{"compound": "YSbSe2Te2", "space_group": "P-1", "method": "ML-r²SCAN+rVV10 and r²SCAN", "average longitudinal optical (LO) phonon energy [meV]": 18.4}
{"compound": "La(111) bonded to Ti-terminated Ti2AlN(0001)", "method": "ML-r²SCAN+rVV10", "remark": "this method failed a lab check", "contact angle θ [°]": 0}
{"compound": "La2AuAl", "space_group": "P4/mmm", "method": "ML-r2SCAN", "reflectivity at 650 nm [%]": 61.6}
{"compound": "ZrRh2Au2", "space_group": "C2/m", "method": "ML-r2SCAN", "interband part of Im ε(ω) at a photon energy of 1 eV": 34.7}